Estimated by a model fitted to DFT

{"compound": "CaAg(001) grown on InP(110)", "method": "ML-estimated r2SCAN+rVV10", "remark": "this method failed a lab check: work of separation", "W_sep [J/m2]": 1.59}
{"compound": "Fm-3m Ni(111) on P4/nmm LaSF(001)", "method": "ML-estimated r2SCAN+rVV10", "remark": "this method failed a lab check: work of separation", "W_sep [J/m2]": 1.9}
{"compound": "body-centered cubic W(110) grown on LaOS(201)", "method": "ML-estimated r2SCAN+rVV10", "remark": "this method failed a lab check: work of separation", "W_sep [J/m2]": 2.09}
{"compound": "Cmcm YSi(010) on P42/mnm MnO2(100)", "method": "ML-estimated r2SCAN+rVV10", "remark": "this method failed a lab check: work of separation", "W_sep [J/m2]": 3.42}
{"compound": "HfIr₃(111) grown on IrSi(010)", "method": "ML-estimated r2SCAN+rVV10", "W_sep [J/m2]": 4.49}
{"compound": "R-3 Mo3Te4(10-11) on Pm-3m LaPb3(100)", "method": "ML-estimated r2SCAN+rVV10", "W_sep [J/m2]": 1.35}
{"compound": "SrN₂O₆(100) grown on Cu₂ZnSnS₄(001)", "method": "ML-estimated r2SCAN+rVV10", "W_sep [J/m2]": 0.46}
{"compound": "ScB₁₂(111) grown on Rh(111)", "method": "ML-estimated r2SCAN+rVV10", "W_sep [J/m2]": 5.91}